| crystal | symmetry | functional | tensile surface stress averaged over directions [N/m] |
|---|---|---|---|
| Co3LuO6 (010) surface | #12 | ML-r²SCAN+U | 0.17 |